Task: estimate the ML-r2SCAN result for Ni at infinite dilution in Ag.
Answer: heat of solution from its element 0.94 eV

Task: estimate the ML-r2SCAN result for a dilute Mn solute in Hf [P6/mmm].
Answer: heat of solution from its element 0.48 eV

Task: estimate the ML-r2SCAN result for Sn at infinite dilution in hexagonal V [P6_3/mmc, no. 194].
Answer: heat of solution from its element -0.45 eV

Q: What does ML-r2SCAN give for Sn at infinite dilution in cubic Pt [Pm-3n, no. 223]?
A: The heat of solution from its element is -1.37 eV.

Q: What does ML-r2SCAN give for a dilute Ge solute in Ni [Fm-3m]?
A: The heat of solution from its element is -0.78 eV.

Q: What does ML-r2SCAN+rVV10 give for a dilute Ru solute in C [P63/mmc]?
A: The heat of solution from its element is 5.32 eV.

Q: What does ML-r2SCAN give for a dilute Ru solute in Sn [I41/amd]?
A: The heat of solution from its element is 0.96 eV.